Machine-learning estimates, not calculations

Calculations on CuInSe₂(101)/TlI(010) with estimated r²SCAN+rVV10 yield a W_sep of 0.35 J m-2.
Calculations on Ta₆S(100)/Th(111) with estimated r²SCAN+rVV10 yield a W_sep of 2.91 J m-2.
Calculations on MgO(100)/Cu₂ZnGeS₄(001) with estimated r²SCAN+rVV10 yield a W_sep of 0.51 J m-2.
Calculations on P-6m2 LiPd(10-11) on P-3m1 Ta2C(10-10) with estimated r²SCAN+rVV10 yield a W_sep of 3.59 J m-2.
With estimated r²SCAN+rVV10, we obtain for CoAl(110) on a Si-terminated FeSi-structured CoSi(111) substrate (remark: this method has passed no lab check, and failed one on pairs that react) a W_sep of 3.74 J m-2.
Calculations on LaSe(100)/CoGa₃(001) with estimated r²SCAN+rVV10 yield a W_sep of 1.89 J m-2.
Calculations on Nb(110)/ZnGeAs₂(110) with estimated r²SCAN+rVV10 (remark: this method failed a lab check: work of separation) yield a W_sep of 2.74 J m-2.
Calculations on TiAl(101) on a Ca-terminated orthorhombic perovskite-structured CaTiO₃(010) substrate with estimated r²SCAN+rVV10 (remark: this method failed a lab check: a work of adhesion's change between two substrates) yield a W_sep of 1.11 J m-2.
With estimated r²SCAN+rVV10, we obtain for TiS₃(001)/Ca₄Bi₂O(001) a W_sep of 0.6 J m-2.
Calculations on Co₂MnSi(111)/Fe(100) with estimated r²SCAN+rVV10 yield a W_sep of 4.56 J m-2.
With estimated r²SCAN+rVV10, we obtain for Bi₂O₂Se(101)/SnO(001) a W_sep of 0.33 J m-2.
With estimated r²SCAN+rVV10, we obtain for Cu₆Sn₅(001)/PdHg(101) a W_sep of 1.86 J m-2.
With estimated r²SCAN+rVV10, we obtain for TaAs(103)/SrCN₂(112̄0) (remark: this method failed a lab check: work of separation) a W_sep of 0.68 J m-2.
Calculations on SrHg(100)/ZnIn₂Se₄(100) with estimated r²SCAN+rVV10 (remark: this method failed a lab check: work of separation) yield a W_sep of 1.8 J m-2.
With estimated r²SCAN+rVV10, we obtain for Cr(110) on a fluorite-structured CaF₂(110) substrate (remark: this method failed a lab check: a work of adhesion's change between two substrates) a W_sep of 0.84 J m-2.
With estimated r²SCAN+rVV10, we obtain for Al(110)/NbIr₃(100) a W_sep of 5.64 J m-2.